Approximate values from a learned model for known or invented materials:

Formula, Symmetry, Case, Theory, Remark, Result
amorphous Y50Ta26Si24 oxide, -, -, an ML model of a learned potential, -, mass density ρm 5.38 g/cm³
GaN (000-1) contacted by Pd2Si, -, -, ML-r²SCAN, -, γ_int 1.80 J m-2
ZrAuIn, "F-43m, No. 216", Sn incorporated on the In sublattice, ML-r²SCAN with HSE06 band edges, further charges may be stable, (+/0) CTL above the VBM 0.62 eV
Y0.8Ta0.2O1.7/InGaAs2 heterojunction, -, -, ML-r²SCAN with hybrid band edges, a learned potential made the glass; this method failed a lab check, conduction band step from InGaAs2 to Y0.8Ta0.2O1.7 2.70 eV